Learned estimates of DFT results for real and hypothetical materials (not calculations).

When La3 O11 Ta6 [P-3m1, No. 164] is calculated with ML-r2SCAN, quasi-harmonic to first order, the mean linear thermal expansion at 300 K by r2SCAN is 6.0 10⁻⁶/K.
We ran ML-r2SCAN, quasi-harmonic to first order on InAgO2 [R-3m] and found that its mean linear thermal expansion at 300 K by r2SCAN is 5.8 10⁻⁶/K.
When the (100) surface plane of tin (Sn) [Pm-3m, No. 221] is calculated with ML-r2SCAN, the surface energy is 0.41 J/m².
When Au1 Ge1 K1 S3 [P2_1/c, No. 14] is calculated with ML-r2SCAN, the static dielectric constant is 8.1.